Compound, Theory, Remark, VBM of the first layer relative to the second layer [eV]
KTaO3/LaSc0.75Al0.25O3 heterojunction on a (001) PrScO3 substrate, an ML model of a dielectric-dependent hybrid+SOC, this method failed a lab check, 0.00